Machine-learning estimates, not calculations

interface between Cu(111) and BaO(001) (rock salt type) | estimated r²SCAN+rVV10 (remark: this method failed a lab check: a work of adhesion's change between two substrates) | work of separation: 0.85 J/m²
F4̄3m ZnS(111)B on R3̄m Ca₂AsI(0001) | estimated r²SCAN+rVV10 | work of separation: 0.22 J/m²
I4̄2m Cu₂CdSiTe₄(110) on I4̄2m Cu₂ZnSiTe₄(110) | estimated r²SCAN+rVV10 | work of separation: 1.18 J/m²
P3̄m1 MgI₂(0001) on P4/mbm KAlF₄(001) | estimated r²SCAN+rVV10 | work of separation: 0.11 J/m²
Pm3̄n Nb₃Au(111) on Pm3̄m AuZn(111) | estimated r²SCAN+rVV10 | work of separation: 3.79 J/m²
Pm3̄m PrHg(100) on Pm3̄m BaZrO₃(100) | estimated r²SCAN+rVV10 (remark: this method failed a lab check: work of separation) | work of separation: 1.71 J/m²
P4/mcc NbTe4(110) on Pm-3m VIr3(100) | estimated r²SCAN+rVV10 | work of separation: 2.58 J/m²
P42/nmc ZrO2(001) on P3221 SiO2(01-11) | estimated r²SCAN+rVV10 | work of separation: 2.12 J/m²